Provenance: each value below was estimated by a machine-learned model emulating the named method, and none was calculated or measured. Some random noise has been added.

With estimated HSE06, the binding energy (drop in energy from two distant neutral defects to one neutral pair) for Ge on a host lattice site in the first coordination shell of N on the Si sublattice in silicon is about 0.2 eV.
For a system consisting of the nearest-neighbour pair of one N atom in place of a host Ge atom and the Au-on-Si substitution in SiGe, ordered as zinc blende (the real alloy is random) (remark: all defects neutral), the estimated HSE06 pair binding energy is 2.0 eV.
If estimated HSE06 is used for the defect in germanium made by adding interstitial Nb to a vacancy decorated with one Ga on adjacent substitutional sites, the resulting sequential binding energy (energy with which the preformed neutral cluster holds one further neutral interstitial) is 2.8 eV.
Next is the Ta interstitial trapped by a complex of one vacancy and four Zn on adjoining lattice sites in Si, where estimated HSE06 puts the trapping energy (energy released when the neutral cluster binds one more neutral interstitial) at 1.65 eV.
Note that the estimated HSE06 interstitial binding energy (relative to the existing neutral cluster and a distant neutral interstitial, positive if bound) for the complex formed when an interstitial Sc atom joins a complex of one vacancy and two S on adjoining lattice sites in silicon is 2.9 eV.
Note on an interstitial Hf atom in the first coordination shell of F at an interstitial site in SiGe, ordered as zinc blende (the real alloy is random): neutral complex binding energy with estimated HSE06 is 1.2 eV.
With the estimated HSE06 functional, the pair binding energy (neutral charge states, negative if unbound) for Ni on the Ge sublattice and an extra vanadium atom between lattice sites on neighbouring sites in SiGe (F-43m) works out to 2.1 eV.
For Ge with an extra vanadium atom between lattice sites sitting right next to O substituting for Ge, the estimated HSE06 binding energy (energy released when two neutral defects form a neutral pair) is 3.47 eV.
The estimated HSE06 number for the pairwise binding energy of germanium with the Al_Ge substitutional defect sitting right next to substitutional Fe (remark: all defects neutral) is about 0.46 eV.
The estimated HSE06 pairwise binding energy for Ba at a site normally held by Ge and Au occupying one Ge site on neighbouring sites in SiGe, ordered as zinc blende (the real alloy is random) (remark: all defects neutral) is 1.2 eV.
The estimated HSE06 value of the pair binding strength (energy by which the neutral pair lies below its separate neutral constituents) for SiGe (F-43m) with Pd substituting for Si sitting right next to a single Si vacancy is 2.2 eV.
Within the estimated HSE06 approximation, the interstitial trapping energy for silicon containing one Zn atom in an interstitial position attached to a monovacancy with three Al substituted in its first shell (remark: all defects neutral) takes the value 2.76 eV.
The entry for a defect pair in Ge (Fd-3m) with one Fe atom in place of a host Ge atom next to the B_i defect records the estimated HSE06 neutral-pair binding energy (positive when the pair is more stable than its separate neutral parts) as 2.38 eV.
